Provenance: each value below was estimated by a machine-learned model emulating the named method, and none was calculated or measured. Some random noise has been added.

In this work, the interstitial trapping energy for an extra W atom between lattice sites held at a vacancy with three Zn on neighbouring lattice sites in Ge (remark: all defects neutral) at the ML-predicted HSE06 level is 2.5 eV.
Checked the ML-predicted HSE06 pairwise binding energy for La substituting for Ge paired with one Hf atom in place of a host Ge atom at nearest-neighbour distance in germanium (remark: all defects neutral) and got 2.64 eV.
For O at an interstitial site directly beside an interstitial Zn atom in Al2O3 (C2/m), the pair binding energy (energy of the isolated neutral defects minus that of the neutral pair) expected from ML-predicted HSE06 is 3.6 eV.
Checked the ML-predicted r2SCAN relaxed work of adhesion for the Cu(001)/B-ended TaB2(0001) (aluminium diboride structure) stack with 2/3 ML of Cl between the layers (remark: not checked against measurements) and got about 0.1 J/m2.
Method: ML-predicted HSE06; property: defect binding energy (pair and separate parts all uncharged, positive means bound); structure: a single Cr interstitial directly beside the Cl-on-C substitution in 4H-SiC; value: 1.32 eV.
Property: segregation energy (final minus initial energy as the dopant leaves the semiconductor interior for the best interface site); system: a single N interstitial at the interface between alpha-FeSi2 and SiGe(001) (remark: an idealized interface); ML-predicted r2SCAN value: -1.44 eV.
System: an extra Pd atom between lattice sites at the boundary between Ge(001) and a film of Ir2Si (remark: an idealized interface); functional: ML-predicted r2SCAN; segregation energy (dopant energy at the best interface site minus that inside the semiconductor): -1.3 eV.
Our ML-predicted HSE06 estimate of the pair binding energy for the Bi-on-Hf substitution paired with a vacancy left by a missing Hf atom at nearest-neighbour distance in HfO2 (Pca21) (remark: all defects neutral) is 3.5 eV.
For Rh(001) deposited over 0.38 ML of F on B-ended NbB2(0001) (aluminium diboride structure) (remark: this method has passed no lab check, and failed one on pairs that react), ML-predicted r2SCAN+rVV10 gives the work of separation after relaxation as about 2.0 J/m2.
Based on ML-predicted HSE06, the association energy (energy released on pairing, with all species neutral) for one Ni atom in an interstitial position adjacent to the W interstitial in SiGe (F-43m) is estimated at 1.3 eV.
Using ML-predicted r2SCAN, we find that the segregation energy (minimum dopant energy over interface sites minus its energy within the semiconductor) for an interstitial Mo atom at the buried interface of amorphous Y2O3-covered Si(001) (remark: an idealized interface; a learned potential made the glass) is -0.2 eV.
In ML-predicted r2SCAN, the interfacial segregation energy (energy at the preferred interface site, taking the semiconductor interior as zero) associated with a single W interstitial at the Hf5Ge3/Ge(111) interface (remark: an idealized interface) is about -4.1 eV.
